Estimates, from a fitted model

ML-estimated enthalpy of formation from the elements [eV/atom]:
K₂PdI₂Cl₁₀ is -0.9
Ca$_2$As$_2$O$_7$ is -2.4
NaAgSe [No. 62] is -0.68
Ca$_2$SmH$_2$Br$_5$ is -1.9
Ba$_5$B$_3$ is -0.18
Cs$_3$Bi$_{1.47}$As$_{0.53}$Br$_9$ is -1.3
Ho3Lu [Cmcm] is -0.10
IrZn is -0.23
Ba3Tl2O6 is -2.0
AgH2FO is -1.1
AgNdF4 is -3.2
GaAs0.96N0.04 is -0.39
Rh4Sn13 is -0.35
KInO$_2$ is -1.9
Cs$_3$Sb$_{0.4}$Bi$_{1.6}$Cl$_9$ is -1.6
Hf$_2$Ti$_5$Zn$_3$O$_{17}$ is -3.1